* calcium rhodium tin silicide (CaRh3SnSi) (space group P-6m2, No. 187): ML-DFT-r2SCAN interband ε2 at 0.75 eV 28.5
* intermetallic SrYGa (space group C2/m, No. 12): ML-DFT-r2SCAN interband ε2 at 0.75 eV 31.4
* ScMg2CuAu4 (space group R-3m): ML-DFT-r2SCAN interband ε2 at 0.75 eV 60
* Pt7GaSi2 (space group I4/mmm): ML-DFT-r2SCAN interband ε2 at 0.75 eV 46.9